{"compound": "NiFe4Te4", "space_group": "I41/acd", "method": "ML-r²SCAN", "K_0 [GPa]": 35.1}
{"compound": "AlGaN₂(0001) with an AuPb₂ overlayer", "method": "ML-r2SCAN with HSE06 band edges", "remark": "this method failed a lab check", "E_c − E_F at the interface [eV]": 1.42}
{"compound": "barylite-1O (BaBe₂Si₂O₇)", "system": "Si-site Al", "method": "ML-HSE", "remark": "further charges may be stable", "donor level (+1/0) above E_v [eV]": 0.52}
{"compound": "LiAgZrSe3", "space_group": "P21/m", "method": "ML-r2SCAN+rVV10", "direction-averaged phonon thermal conductivity of the isotopically pure crystal at 300 K from the Boltzmann transport equation with r2SCAN [W/m·K]": 1.13}
{"compound": "YNiPtGa", "space_group": "P6₃mc", "method": "ML-r²SCAN", "formation energy from the elements [eV per atom]": -0.86}
{"compound": "melt-quenched amorphous Si₀.₇Sc₀.₁₇Ba₀.₀₈Sr₀.₀₅O₁.₃₄₃N₀.₂₉₅", "method": "ML-r2SCAN with HSE06's shift", "remark": "a learned potential made the glass; this method failed a lab check", "estimated Tauc bandgap E_g [eV]": 5.19}
{"compound": "MgPtIrO₆", "space_group": "P3̄1c", "system": "(101̄0) slab", "method": "ML-r²SCAN", "work function φ [eV]": 6.17}
{"compound": "amorphous La63W22Ni15 oxide", "method": "ML-r2SCAN with HSE06's shift", "remark": "a learned potential made the glass; this method failed a lab check", "estimated Tauc bandgap E_g [eV]": 4.31}